Estimated by a model fitted to DFT

formula  space group  system  functional  result
HfO2  Pca2_1  lutetium at the hafnium position complexed with tantalum at the hafnium position (LuHf–TaHf)  surrogate HSE  pairing energy (positive = bound) for (Lu_Hf–Ta_Hf)^-5 from Lu_Hf^-1 + Ta_Hf^-4 -0.39 eV
Ge  -  arsenic substitutional complexed with a tellurium substitutional (AsGe–TeGe)  ML-HSE  pairing energy (positive = bound) for (As_Ge–Te_Ge)^+2 from As_Ge^+1 + Te_Ge^+2 + e⁻ -0.25 eV